Surrogate-model predictions (not first-principles results).

With ML-r²SCAN, we obtain for ZnSr3Ge2 [P2_1/c] an electron band mass of 0.81 m0.
Calculations on Nd2Sn2N7 [P-1] with ML-r²SCAN yield an electron band mass of 1.05 m0.
Calculations on Tl3Na2KBr6 [P4_2/mnm] with ML-r2SCAN+rVV10 yield an electron band mass of 0.52 m0.
With ML-r2SCAN+U, we obtain for V2Ni3O8 [R-3m] an electron band mass of 5.5 m0.
With ML-r2SCAN+rVV10, we obtain for Cu2SrBaS3 [R3m] an electron band mass of 0.55 m0.
With ML-r²SCAN, we obtain for NbCsB2O6 [Pmn2_1] an electron band mass of 1.18 m0.
Calculations on NiH6IBrN2 [P2_1/m] with ML-r2SCAN+U+rVV10 yield an electron band mass of 8.7 m0.
Calculations on InSb5Se6S3 [Pc] with ML-r2SCAN+rVV10 yield an electron band mass of 0.46 m0.
Calculations on RbLuS2O8 [P-1] with ML-r²SCAN yield an electron band mass of 0.60 m0.
Calculations on SrZr4O9 [C2/m] with ML-r²SCAN yield an electron band mass of 1.63 m0.
Calculations on W2Ba3O9 [P6_3/mmc] with ML-r²SCAN yield an electron band mass of 2.43 m0.
With ML-r²SCAN, we obtain for Ba2CaB6O12 [R-3c] an electron band mass of 0.56 m0.
With ML-r2SCAN+rVV10, we obtain for LaHI2 [P63/mmc] an electron band mass of 1.48 m0.
Calculations on WScN3 [R3c] with ML-r2SCAN, without spin-orbit coupling, over all directions yield an electron band mass of 0.81 m0.
Calculations on Sr10P6O24Te [P-3] with ML-r²SCAN yield an electron band mass of 0.71 m0.
Calculations on C8H18BBr2NO2 [P-1] with ML-r2SCAN+rVV10 yield an electron band mass of 4.0 m0.
With ML-r2SCAN+rVV10, we obtain for GaIn3SbAs3 [P-43m] an electron band mass of 0.050 m0.
With ML-r2SCAN+rVV10, we obtain for CsTl2Bi2Br9 [P321] an electron band mass of 0.60 m0.
Calculations on PuKS3 [C2] with ML-r2SCAN+rVV10 yield an electron band mass of 8.1 m0.
With ML-HSE06 with spin-orbit coupling where it matters, over all directions, we obtain for MgCaSi [P2_1/m] an electron band mass of 0.277 m0.
Calculations on CsAsF6 [Fm-3m] with ML-r²SCAN yield an electron band mass of 0.93 m0.
With ML-r²SCAN, we obtain for HgHfV2O8 [I-4m2] an electron band mass of 1.10 m0.
With ML-r²SCAN, we obtain for Ge(ClO3)2·H2O [C2/c] an electron band mass of 1.32 m0.
With ML-r²SCAN, we obtain for AuNd3O6 [P-1] an electron band mass of 1.79 m0.
With ML-r2SCAN+rVV10, we obtain for RhKCs2H6 [Fm-3m] an electron band mass of 0.71 m0.
With ML-r²SCAN, we obtain for PbRb7Cs7F16 [R3] an electron band mass of 1.30 m0.
With ML-r²SCAN, we obtain for AgMgScSe3 [Cmcm] an electron band mass of 0.91 m0.
With ML-r2SCAN, without spin-orbit coupling, over all directions, we obtain for Al4Si3O12 [P2_12_12] an electron band mass of 0.47 m0.
Calculations on SnRb2P2Se6 [R3m] with ML-HSE06 with spin-orbit coupling where it matters yield an electron band mass of 0.43 m0.
With ML-r2SCAN+rVV10, we obtain for Ta3GdO9 [C2/c] an electron band mass of 1.35 m0.
Calculations on PbTiZr3O9 [Cc] with ML-r²SCAN yield an electron band mass of 6.5 m0.
With ML-r2SCAN+rVV10, we obtain for GaLiGe2N4 [I-42m] an electron band mass of 0.256 m0.